We used a machine-learned model to estimate what the named method would give for every value below; these are not calculations or measurements. Some random noise has been added.

For an interstitial W atom attached to the In2V complex in diamond-cubic Ge (Fd-3m) (remark: all defects neutral), the binding energy of the added interstitial expected from ML-estimated HSE is 2.2 eV.
ML-estimated HSE predicts the interstitial trapping energy (energy before capture minus energy after, neutral charge states throughout) for an interstitial Co atom held at a vacancy with three Sb on neighbouring lattice sites in diamond cubic Si (Fd-3m) to be about 2.3 eV.
ML-estimated HSE puts the complex binding energy for neutral pair from neutral constituents (positive if bound) for Pt at the Ge position next to the Hf interstitial in zinc-blende SiGe (F-43m, an ordered alloy) at 2.07 eV.
The ML-estimated HSE binding energy (positive if they attract) (between neutral defects) for the Nb interstitial neighboring the vanadium interstitial in zinc blende Si0.5Ge0.5 (F-43m, cubic, atomically ordered alloy) is about 0.8 eV.
The ML-estimated HSE binding energy (positive if they attract) (between neutral defects) for B on Si's site next to Co on Si's site in diamond cubic Si (Fd-3m) is -0.07 eV.
This section concerns a S–Se defect pair (S_Ge–Se_Si) in zinc-blende Si0.5Ge0.5 (ordered alloy structure), whose Eb for neutral defects (energy released on pairing) in ML-estimated HSE is about 2.2 eV.
For an interstitial Pt atom attached to the vacancy-centred N4V cluster in diamond-cubic Ge (Fd-3m), the ML-estimated HSE trapping energy (energy released when the neutral cluster binds one more neutral interstitial) is 0.81 eV.
Note that the ML-estimated HSE binding energy (positive if they attract) (between neutral defects) for Br on the Si site neighboring a Zr interstitial defect in zinc-blende Si0.5Ge0.5 (an ordered alloy) is 2.1 eV.
At the ML-estimated HSE level, the binding energy for neutral pair from neutral constituents (energy released on pairing) for a Mo–Fe defect pair (Mo_Si–Fe_i) in diamond cubic Si (Fd-3m) is about 1.92 eV.
The binding energy (positive if they attract) (between neutral defects) for a pair made of a Bi substitutional and a S substitutional in α-Ge, according to ML-estimated HSE, is 1.2 eV.
